CoSi2(110)/1L PdS2 contact / ML-r2SCAN+rVV10 / unrelaxed W_sep 1.70 J m⁻²
monolayer WS2 on Ag(111) / ML-r2SCAN+rVV10 / unrelaxed W_sep 0.63 J m⁻²
monolayer PtTe2 on NiSi2(110) / ML-r2SCAN+rVV10 / unrelaxed W_sep 0.65 J m⁻²
Pd(100)/1L α-In2Se3 (tetrahedral In down) contact / ML-r2SCAN+rVV10 / unrelaxed W_sep 1.85 J m⁻²
ZrTe2/1L SnS contact / ML-r2SCAN+rVV10 / unrelaxed W_sep 0.31 J m⁻²
TaSe2/1L phosphorene contact / ML-r2SCAN+rVV10 / unrelaxed W_sep 0.30 J m⁻²
Sb(01-12)/1L Bi2Te3 contact / ML-r2SCAN+rVV10 / unrelaxed W_sep 0.34 J m⁻²
NbS2/1L PtSe2 contact / ML-r2SCAN+rVV10 / unrelaxed W_sep 0.32 J m⁻²